Estimates, from a fitted model

Columns: ML-estimated thermal conductivity κ [W/m·K]; ML-estimated Debye temperature Θ_D [K]; ML-estimated bulk modulus [gigapascals]; ML-estimated formation enthalpy [eV/atom]; ML-estimated melting temperature [K]
Sr0.62Ca0.38F2, 3.85 407 72 -4.22 1571
Ag16 Ba1 Mg1 S10, 0.249 171 56 -0.40 1155
Co1 In2 Se4, 2.17 194 36.7 -0.56 1234
Tm3Al5O12 garnet, 9.0 635 188 -3.67 2250
Al9 Fe7 Lu1 Si5, 3.56 546 147 -0.40 1485
Ba1 H3 O4 P1, 1.79 304 36.1 -2.03 893
Ag3 Al15 Ba1 S28 Sb2, 1.00 285 35.7 -1.17 1279
Cr1 P4 Sb3 Si3 Yb1, 2.57 294 70 -0.38 1169
Mn2 Ru1 Sn1, 6.7 312 123 -0.16 1572
O4 Ta1 Tm1, 2.88 403 169 -3.57 2227
O4 Sc1 Ta1, 5.1 510 195 -3.52 2316
Ce4Ge2Se3O7, 2.48 325 100 -2.84 1964
CaLa2O4, 2.35 393 100 -3.57 2290
Ga1 O2 Tl1, 2.64 242 67 -1.57 1217
PrLa3S6, 1.34 285 73 -2.44 1947
Fe0.06Zn0.94Ga2O4, 8.6 549 201 -2.16 1953
Au2 Br9 Cs3, 0.424 106 11.8 -1.04 662
Rb3Cr2CdInO7, 1.61 332 87 -1.97 1521
Ba1 Cr1 P3 Se12 Sn1, 0.88 180 25.5 -0.56 978
Er2 Ge6 Lu2 S21 Yb2, 1.36 263 53 -1.30 1447
KCd4N3 (R-3m), 5.8 267 79 0.17 1058
SmAs0.5P0.5O4, 4.52 457 140 -3.05 1798
Ni1 O4 Y2, 3.62 443 152 -3.10 2236
Cd2 Ge1, 12.1 231 59 0.01 711